Values estimated by a neural network.

monoclinic Ag2Cr2SiS6 (C2/m, No. 12), S monovacancy (V_S) | ML-r2SCAN+rVV10 with HSE06 band edges (remark: further charges may be stable) | transition level above valence band (0/-1) 1.94 eV
Ca3ZrTi2O9 (Pmm2), Mn on Zr's site | ML-r2SCAN with HSE06 band edges (remark: further charges may be stable) | transition level above valence band (0/-1) 2.50 eV
rhombohedral LaMg3Bi3 (R-3, No. 148), Zr atom occupying a La lattice site (Zr_La) | ML-DD-RSH-CAM (remark: further charges may be stable) | transition level above valence band (0/-1) 0.90 eV
tetragonal Ca2Cd2TeO3 (P4_1, No. 76), Li atom occupying a Cd lattice site (Li_Cd) | ML-r2SCAN+rVV10 with HSE06 band edges (remark: further charges may be stable) | transition level above valence band (0/-1) 0.23 eV